Estimates from a network trained on simulations for possibly hypothetical materials

| Formula | Space group | Case | Method | γ$_{surf}$ [J m-2] |
|---|---|---|---|---|
| Be3Al2SnSe4 | C2 | (30-1) surface | ML-r2SCAN+rVV10 | 0.72 |
| LiNbFeGe | No. 216 | (100) slab | ML-DFT (r2SCAN) | 2.20 |
| Sr$_{12}$Al$_3$InTe$_6$N$_8$ | No. 31 | (110) slab | ML-DFT (r2SCAN) | 0.66 |
| DyKCl$_4$ | No. 143 | (20$\bar{2}$1) slab | ML-r2SCAN+rVV10 | 0.31 |